Predictions of a model fitted to DFT

With ML-PBEsol, we obtain for Zn7VO8 (space group Fm-3m) an enthalpy of formation of -1.47 eV/atom.

Calculations on BL ZrTe5 with ML-r²SCAN+rVV10 (remark: this method failed a lab check) yield a reversible work of separation per unit interface area of 0.270 J/m2.

Calculations on Li2Sr12Ni7 (space group P-3m1) with ML-r2SCAN yield an enthalpy of formation of 0.07 eV/atom.

Calculations on the interface of β-AlGa0.75In0.25O3 with β-Ga1.5In0.5O3 on β-Al0.5Ga1.5O3(001) with an ML model of a dielectric-dependent hybrid+SOC (remark: this method failed a lab check) yield a valence band step from the second layer to the first layer of -0.31 eV.

With ML-r2SCAN, we obtain for Ag2Mg(SO4)2·2H2O (space group P-1) (remark: without LO-TO splitting) a highest optical phonon frequency at Γ of 3398 cm^-1.

With ML-r2SCAN, we obtain for Bi2CuAlS5 (space group Cmc21) an incompressibility of 38.6 GPa.

Calculations on NbC on Si(111) with ML-r²SCAN with HSE06 band edges (remark: this method failed a lab check) yield a φBn of 0.39 eV.

With ML-r²SCAN+U, we obtain for CaNi9O10 (space group P4/mmm) an incompressibility of 195 GPa.